Machine-learning estimates, not calculations

Task: estimate the ML-hybrid DFT (HSE06) result for a Si–W defect pair (Si_Zr–W_Zr) in monoclinic O₂Zr (No. 14).
Answer: pair binding energy (Si_Zr× + W_Zr× ⇌ (Si_Zr–W_Zr)×, isolated defects minus complex) 0.13 eV

Q: What does surrogate hybrid DFT (HSE06) give for a Ge–Y defect pair (Ge_Ga–Y_Ga) in GaN?
A: The pair binding energy (neutral pair from neutral constituents, isolated defects minus complex) is 0.06 eV.

Q: What does ML-estimated hybrid DFT (HSE06) give for Sc on Si's site next to Ti on Hf's site in HfSiO4 (I41/amd)?
A: The pair binding energy (Sc_Si′ + Ti_Hf′′ ⇌ (Sc_Si–Ti_Hf)′′′, isolated defects minus complex) is -0.49 eV.

Q: What does ML-predicted hybrid DFT (HSE06) give for a S substitutional neighboring a vanadium substitutional in Ge?
A: The pair binding energy (S_Ge× + vanadium_Ge• ⇌ (S_Ge–vanadium_Ge)•, isolated defects minus complex) is 1.42 eV.

Q: What does surrogate hybrid DFT (HSE06) give for a Mg–Nb defect pair (Mg_Ti–Nb_Ti) in rutile O₂Ti?
A: The pair binding energy (Mg_Ti× + Nb_Ti• ⇌ (Mg_Ti–Nb_Ti)•, isolated defects minus complex) is 0.14 eV.

Q: What does ML-predicted hybrid DFT (HSE06) give for a La–Be defect pair (La_Hf–Beᵢ) in monoclinic ordered Hf₀.₅Zr₀.₅O₂ (No. 7) (ordered mixed crystal)?
A: The pair binding energy (La_Hf′ + Beᵢ× ⇌ (La_Hf–Beᵢ)′, isolated defects minus complex) is 0.37 eV.

Q: What does ML-predicted hybrid DFT (HSE06) give for a Li–P defect pair (Li_In–P_As) in CuAu-I ordered In₀.₅Ga₀.₅As (ordered mixed crystal)?
A: The pair binding energy (Li_In′′ + P_As× ⇌ (Li_In–P_As)′′, isolated defects minus complex) is 0.04 eV.

Task: estimate the ML-estimated hybrid DFT (HSE06) result for interstitial Cr next to interstitial Si in diamond cubic Si (Fd-3m).
Answer: pair binding energy (EF = Ev + Eg/2, isolated defects minus complex) 1.54 eV

Task: estimate the ML-predicted hybrid DFT (HSE06) result for a Lu–Re defect pair (Lu_Al–Re_La) in rhombohedral AlLaO₃.
Answer: pair binding energy (Lu_Al× + Re_La•••• ⇌ (Lu_Al–Re_La)••••, isolated defects minus complex) 0.27 eV

Q: What does ML-hybrid DFT (HSE06) give for a Cl–Co defect pair (Cl_N–Coᵢ) in AlN?
A: The pair binding energy (Cl_N× + Coᵢ′ ⇌ (Cl_N–Coᵢ)′, isolated defects minus complex) is 0.92 eV.

Task: estimate the surrogate hybrid DFT (HSE06) result for a C–N defect pair (C_Si–N_O) in tetragonal O₄SiZr (No. 141).
Answer: pair binding energy (neutral pair from neutral constituents, isolated defects minus complex) 0.84 eV

Task: estimate the estimated hybrid DFT (HSE06) result for a K–Na defect pair (K_Sc–Naᵢ) in cubic O₃Sc₂.
Answer: pair binding energy (neutral pair from neutral constituents, isolated defects minus complex) 4.57 eV

Task: estimate the surrogate hybrid DFT (HSE06) result for a C–Ge defect pair (C_Se–Ge_W) in 2H-Se₂W (No. 194).
Answer: pair binding energy (C_Se× + Ge_W′ ⇌ (C_Se–Ge_W)′, isolated defects minus complex) 0.33 eV

Task: estimate the estimated hybrid DFT (HSE06) result for a C–Fe defect pair (C_O–Feᵢ) in α-quartz O₂Si.
Answer: pair binding energy (C_O× + Feᵢ× ⇌ (C_O–Feᵢ)×, isolated defects minus complex) 2.74 eV

Q: What does surrogate hybrid DFT (HSE06) give for a H–K defect pair (Hᵢ–Kᵢ) in α-CaF₂?
A: The pair binding energy (Hᵢ• + Kᵢ• ⇌ (Hᵢ–Kᵢ)••, isolated defects minus complex) is -0.23 eV.

Q: What does surrogate hybrid DFT (HSE06) give for a Ba–La defect pair (Ba_Hf–La_Hf) in m-HfO₂?
A: The pair binding energy (Ba_Hf× + La_Hf× ⇌ (Ba_Hf–La_Hf)×, isolated defects minus complex) is 0.7 eV.